Machine-learning estimates, not calculations

estimated r²SCAN+rVV10 predicts that BaNbO3 (110) (Pm-3m)/ScPt3 (100) (Pm-3m) has a work of interfacial separation of 2 J m-2.
estimated r²SCAN+rVV10 predicts that RbTmO2 (0001) (R-3m)/InF3 (01-12) (R-3c) has a work of interfacial separation of 0.53 J m-2.
estimated r²SCAN+rVV10 gives MoO2 (101) (P4_2/mnm)/KNdS2 (10-14) (R-3m) (remark: this method failed a lab check: work of separation) a work of interfacial separation of 0.96 J m-2.
estimated r²SCAN+rVV10 predicts that ScSb (100) (Fm-3m)/K2Te (111) (Fm-3m) (remark: this method failed a lab check: work of separation) has a work of interfacial separation of 0.26 J m-2.
estimated r²SCAN+rVV10 gives Pd3B (010) (Pnma)/NbIr3 (110) (Pm-3m) a work of interfacial separation of 4.01 J m-2.
estimated r²SCAN+rVV10 predicts that P4/mmm CoPt(101) on Fm-3m HfB12(111) has a work of interfacial separation of 4.87 J m-2.
estimated r²SCAN+rVV10 gives YbHg (100) (Pm-3m)/Nb3Se4 (10-10) (P6_3/m) a work of interfacial separation of 1.73 J m-2.
estimated r²SCAN+rVV10 predicts that CdO (100) (Fm-3m)/LaN (100) (Fm-3m) has a work of interfacial separation of 1.32 J m-2.
estimated r²SCAN+rVV10 gives P63/mmc Zr3Al3C5(0001) on P4/nmm LiOH(001) (remark: this method failed a lab check: work of separation) a work of interfacial separation of 0.81 J m-2.
estimated r²SCAN+rVV10 predicts that Sr3SiO (010) (Pnma)/Ba2OTe (001) (P4/nmm) has a work of interfacial separation of 0.67 J m-2.
estimated r²SCAN+rVV10 gives ZrO2-terminated BaZrO3 (001) covered by RuAl (110) (remark: this method failed a lab check: a work of adhesion's change between two substrates) a work of separation (WoS) of 1.51 J m-2.
estimated r²SCAN+rVV10 gives Ta2Si (112) covered by Au (001) (remark: this method has passed no lab check, and failed one on pairs that react) a work of separation (WoS) of 3.35 J m-2.
estimated r²SCAN+rVV10 predicts that Ti (10-11) (P6_3/mmc)/Ta5N6 (0001) (P6_3/mcm) has a work of interfacial separation of 5.37 J m-2.
estimated r²SCAN+rVV10 gives I41md NbAs(101) on P63/mmc Ti2GaC(0001) a work of interfacial separation of 3.8 J m-2.
estimated r²SCAN+rVV10 predicts that YSi (001) (Cmcm)/Mg3Sb2 (0001) (P-3m1) (remark: this method failed a lab check: work of separation) has a work of interfacial separation of 1.33 J m-2.
estimated r²SCAN+rVV10 gives CrO2 (100) (P4_2/mnm)/Ni3P (100) (I-4) a work of interfacial separation of 2.24 J m-2.
estimated r²SCAN+rVV10 gives P63/mmc AuSn(10-11) on P4/nmm SrHCl(001) (remark: this method failed a lab check: work of separation) a work of interfacial separation of 0.35 J m-2.
estimated r²SCAN+rVV10 gives Zr (0001) (P6_3/mmc)/YGe3 (001) (Cmcm) a work of interfacial separation of 3.11 J m-2.
estimated r²SCAN+rVV10 gives Im-3m Li(100) on Fd-3m LaRh2(110) a work of interfacial separation of 2.06 J m-2.
estimated r²SCAN+rVV10 predicts that HoRh (110) (Pm-3m)/Zr9S2 (001) (I4_1/amd) has a work of interfacial separation of 3.05 J m-2.
estimated r²SCAN+rVV10 predicts that GeTe (100) (Fm-3m)/KI (110) (Fm-3m) has a work of interfacial separation of 0.24 J m-2.
estimated r²SCAN+rVV10 gives AuZn (110) (Pm-3m)/LaSn3 (110) (Pm-3m) a work of interfacial separation of 1.71 J m-2.
estimated r²SCAN+rVV10 gives Al (111) (Fm-3m)/Ta (100) (Im-3m) a work of interfacial separation of 3.85 J m-2.
estimated r²SCAN+rVV10 gives YSi2 (10-10) (P6/mmm)/Ni3S2 (01-12) (R32) a work of interfacial separation of 2.58 J m-2.